Machine-learning estimates, not calculations

Crystal & Case & Method & Result \\
\hline
4H-silicon carbide & substitutional zinc on the carbon site complexed with substitutional magnesium on the silicon site & surrogate hybrid DFT (HSE06) & binding energy (positive if they attract) (Mg_Si(-2) + Zn_C(0) → Mg_Si–Zn_C(-2)) 0.88 eV \\
wurtzite zinc oxide & substitutional manganese on the zinc site complexed with substitutional silver on the zinc site & ML-estimated hybrid DFT (HSE06) & binding energy (positive if they attract) (Ag_Zn(0) + Mn_Zn(+1) → Ag_Zn–Mn_Zn(+1)) 0.43 eV \\